{"formula": "monoclinic ordered Cd0.5Zn0.5Te", "sg": "No. 8", "case": "Al-for-Zn substitution (Al_Zn), defect formation energy minimized over growth conditions", "xc": "ML-r²SCAN+rVV10 with HSE06 band edges", "remark": "further charges may be stable", "E_form (EF at midgap) [eV]": 0.08}
{"formula": "AuCu3-type YbTl3", "xc": "ML-r2SCAN", "K0 [GPa]": 44.1}
{"formula": "monoclinic CsAuI4", "sg": "No. 15", "xc": "ML-r²SCAN+rVV10", "me* [m₀]": 1.28}
{"formula": "orthorhombic BaSiO3 (barium metasilicate)", "sg": "No. 62", "case": "(101) slab", "xc": "ML-r2SCAN", "surface energy per unit area [J/m^2]": 0.59}
{"formula": "Ga0.5In0.5As/Al0.9375In0.0625As heterojunction, strained to In0.625Al0.375As (001)", "xc": "ML-HSE06 + SOC", "remark": "this method failed a lab check", "conduction band offset (In0.0625Al0.9375As relative to In0.5Ga0.5As) [eV]": 0.68}
{"formula": "tetragonal Sc6AlCo6Ge7", "sg": "No. 139", "xc": "ML-PBEsol", "shear modulus of elasticity [GPa]": 75}
{"formula": "orthorhombic CsSm2CuSe3S", "sg": "No. 63", "xc": "ML-HSE06", "heat of formation [eV atom⁻¹]": -1.79}
{"formula": "Al0.4375Ga0.5625As/Al0.6875Ga0.3125As on GaAs(001)", "xc": "ML-HSE06 + SOC", "remark": "this method failed a lab check", "conduction band offset (Al0.6875Ga0.3125As relative to Al0.4375Ga0.5625As) [eV]": -0.11}
{"formula": "orthorhombic EuThF6", "sg": "No. 67", "xc": "ML-r2SCAN", "me* [m₀]": 11.7}
{"formula": "cubic Ca4In6S13(110)", "sg": "No. 217", "xc": "ML-r2SCAN", "surface energy per unit area [J/m^2]": 0.50}
{"formula": "Na2Se (111)/MgAl2O4 (110)", "xc": "ML-r²SCAN+rVV10 with HSE06 band edges", "valence band offset (Na2Se relative to MgAl2O4) [eV]": 2.56}
{"formula": "double-layer V2PdSe6", "xc": "ML-r²SCAN+rVV10", "remark": "this method failed a lab check", "reversible work of separation per unit interface area [J/m^2]": 0.378}